{"formula": "NbMn₂Ga₅", "sg": "I4/mmm", "xc": "ML-DFT (r2SCAN)", "reflectance at 633 nm [%]": 55.1}
{"formula": "K₃Y₃ThTe₈", "sg": "R-3m", "xc": "ML-r²SCAN+rVV10 shifted to the HSE06 gap", "α_dir(589 nm) [per μm]": 0.1}
{"formula": "Fe₂Cr₃Co", "sg": "C2/m", "xc": "ML-DFT (r2SCAN)", "universal anisotropic index": 0.33}
{"formula": "NaLaHg₂Ti₄O₁₂", "sg": "Imm2", "xc": "ML-DFT (r2SCAN)", "predicted band gap volume deformation potential [eV]": -1.83}
{"formula": "Sc₆PSe₅", "sg": "C2/m", "xc": "ML-DFT (r2SCAN)", "interband contribution to ε2 at 5 eV": 8.9}
{"formula": "Cu₂MgGeP₂S₂", "sg": "Fmm2", "case": "S monovacancy, in the growth environment that most promotes this defect", "xc": "ML-r²SCAN with HSE06 band edges", "remark": "further charges may be stable", "formation energy in the -1 charge state with the Fermi level at the valence band maximum [eV]": 2.80}
{"formula": "ZrMn₄Nb₆Au₁₉", "sg": "R-3m", "xc": "ML-DFT (r2SCAN)", "DOS at the Fermi level [per eV per atom]": 0.526}
{"formula": "HgBi₂Te₄", "sg": "C2/m", "xc": "ML-r²SCAN+rVV10 shifted to the HSE06 gap", "n(0)": 4.54}